Estimates from a network trained on simulations for known or invented materials (not first-principles results):

| Formula | Symmetry | System | Theory | Remark | Transition level above valence band (0/-1) [eV] |
|---|---|---|---|---|---|
| trigonal Ta₂MgBa₃O₉ | P-3m1 | F_{O} center | ML-r2SCAN with HSE06 band edges | further charges may be stable | 4.85 |
| Na5AuP2 | P63/mmc | Sn on Na's site | ML-HSE | further charges may be stable | 1.17 |
| monoclinic C₅H₈IN₃ | P2₁/c | H_{N} center | ML-HSE | further charges may be stable | 3.29 |
| monoclinic TiZr₄Pb₅O₁₅ | Cm | Pd_{Pb} center | ML-r2SCAN with HSE06 band edges | further charges may be stable | 2.24 |
| orthorhombic ZnAgPS₄ | Pna2₁ | Li_{Zn} center | ML-HSE | further charges may be stable | 0.29 |
| orthorhombic Mn₃Pa₃LiNa₂S₁₂ | Imma | Ru_{Mn} center | ML-HSE | further charges may be stable | 1.38 |
| Hf3Ni4Bi4 | R3m | Li on Hf's site | ML-DD-RSH-CAM | further charges may be stable | 0.01 |
| Sr2YTaO6 | P21/c | O vacancy | ML-r2SCAN with HSE06 band edges | further charges may be stable | 5.25 |
| monoclinic NpInBa₂S₆ | P2₁/c | Ba_{In} center | ML-HSE | further charges may be stable | 0.37 |
| Na4GeO4 | P-1 | N on Ge's site | ML-HSE | further charges may be stable | 3.60 |
| PtP2 | Pa-3 | O on P's site | ML-DD-RSH-CAM | further charges may be stable | 1.10 |
| triclinic C₃₂H₂₈F₆N₈O₄Zn | P-1 | I_{F} center | ML-HSE | further charges may be stable | 4.05 |
| triclinic Gd₁₆O₂₃ | P1 | Oᵢ center | ML-r2SCAN with HSE06 band edges | further charges may be stable | 0.58 |
| orthorhombic ordered Ga₀.₅Al₀.₅N | Pmc2₁ | Co_{Al} center | ML-HSE | further charges may be stable | 1.88 |
| Ca3B2N4 | Pnnm, no. 58 | Zn-for-B substitution | ML-HSE | further charges may be stable | 1.22 |
| hexagonal InTe | P-6m2 | Br_{Te} center | ML-HSE | further charges may be stable | 0.81 |